{"formula": "BiZnMg3", "sg": "Cmcm", "xc": "ML-r2SCAN+rVV10", "ε2 at 1 eV excluding the intraband (Drude) term": 37.0}